Surrogate-model predictions

Crystal  Space group  System  Method  Remark  Result
2H-AlN  -  S occupying one N site paired with As at a site normally held by N at nearest-neighbour distance  ML-estimated HSE06  -  binding energy in the neutral charge state 0.08 eV
HfO2  Pca21  As on Hf's site next to Ta on Hf's site  ML-estimated HSE06  shallow levels aren't counted  E(-2/-3) − E_VBM 5 eV
zinc-blende GaAs  -  Pd_i in charge state +2  ML-r2SCAN  -  migration barrier 0.67 eV
SiC  P63mc  N_Si–V_Si pair with charge -1, 4H  ML-r2SCAN  -  hopping barrier for long-range diffusion 6.18 eV
monoclinic ZrO2  -  S substituting for O as a nearest neighbour of the Be-on-Zr substitution  ML-HSE06  shallow levels aren't counted  ε(+4/+2) − E_V 1.6 eV
SiO2  -  C atom at an interstitial site [+2], α-quartz  estimated HSE06  -  migration barrier 1.59 eV
wurtzite ZnO  -  I on the O site paired with Se in place of one O atom  surrogate HSE06  -  Fermi-level-dependent binding energy at the valence band's top -0.13 eV
Ga2O3  -  Re_Ga-V_Ga pair in the -3 charge state, β-phase  estimated r2SCAN  -  rate-limiting migration barrier 2.49 eV
Ge  Fd-3m  W migration by the vacancy mechanism, diamond-cubic, on Ge's site, paired with a vacancy of Ge, charge -1  surrogate r2SCAN  -  migration barrier 1.38 eV
diamond cubic Si  Fd-3m  Cl_i-Na_i complex  ML-estimated HSE06  -  energy gain upon Cl_i(0) + Na_i(+1) + e⁻ → Cl_i–Na_i(0) 0.6 eV
zinc-blende SiGe  -  complex of a Bi_Ge substitution and a P_Ge substitution, an ordered alloy  ML-estimated HSE06  shallow levels aren't counted  (+1/0) level measured from the valence band maximum 0.9 eV
anatase TiO2  -  Be occupying one Ti site paired with Fe substituting for Ti at nearest-neighbour distance  ML-estimated HSE06  -  binding energy associated with Be_Ti(0) + Fe_Ti(0) → Be_Ti–Fe_Ti(0) 0.58 eV
zinc-blende CdTe  F-43m  interstitial cobalt beside substitutional silicon on the tellurium sublattice  estimated HSE06  -  binding energy (positive if they attract) (Fermi level at the conduction band's bottom) 0.97 eV
hexagonal La2O3  -  nearest-neighbor pair of interstitial Na and a Na_La substitution  ML-estimated HSE06  -  binding energy when E_F lies at mid-gap 0.75 eV
bixbyite In2O3  -  Zn_In-K_i pair  ML-predicted HSE06  -  binding energy (positive if they attract) (Fermi level at mid-gap) 0.78 eV
rock-salt MgO  -  first-neighbour pair formed by Br at a site normally held by O and a vacancy left by a missing O atom  ML-estimated HSE06  -  binding energy for Br_O(-1) + v_O(0) → Br_O–v_O(-1) 0.89 eV
HfZrO4  Pc  vacancy on the Hf sublattice adjacent to substitutional B on the Hf site, an ordered alloy  surrogate HSE06  -  energy lowering upon pairing, B_Hf(0) + v_Hf(0) → B_Hf–v_Hf(0) 1.22 eV
BAs  -  Ca(B) diffusing via V(B) in charge state -4, zinc-blende  surrogate r2SCAN  -  kinetic barrier to long-range diffusion 3.86 eV
α-Al2O3  -  C on Al's site next to interstitial F  ML-HSE06  -  binding energy of the -6 complex 0.75 eV
C  Fd-3m  P_C-Sc_C pair  estimated HSE06  -  binding energy (positive if they attract) (between neutral defects) 3.1 eV
zinc-blende InP  -  one Sc atom in place of a host In atom next to W on the In sublattice  surrogate HSE06  -  binding energy (positive if they attract) (Sc_In(0) + W_In(+2) → Sc_In–W_In(+2)) 0.02 eV
wurtzite GaN  P63mc  Cr_i-K_i pair  ML-estimated HSE06  shallow levels aren't counted  +3/+2 ionization level above the VBM 1.22 eV
alpha-quartz GeO2  P3121  first-neighbour pair formed by the Be_Ge substitutional defect and Ge on the O sublattice  estimated HSE06  shallow levels aren't counted  transition level above valence band (0/-1) 4.13 eV
rhombohedral LaAlO3  R-3c  tin on the lanthanum site beside silicon at a lanthanum site  ML-HSE06  -  binding energy (positive if they attract) (Fermi level at the valence band's top) 0.22 eV
bixbyite Y2O3  -  interstitial Cl with Li at an interstitial site as its nearest neighbour  ML-predicted HSE06  shallow levels aren't counted  transition level above valence band (+1/0) 2.3 eV
rutile SnO2  -  Zn on Sn's site next to interstitial K  ML-predicted HSE06  -  neutral complex dissociation energy 2.88 eV
bixbyite Sc2O3  -  Zr replacing a Sc atom next to interstitial Cl  estimated HSE06  -  binding energy for Zr_Sc(+1) + Cl_i(+2) → Zr_Sc–Cl_i(+3) -0.44 eV
tetragonal SrTiO3  -  diffusing Ge interstitials carrying total charge +2  ML-predicted HSE06  -  long-range migration barrier 1.06 eV
TaC  -  Ga_C–V_C complex, rock-salt  surrogate r2SCAN  -  migration energy 5.84 eV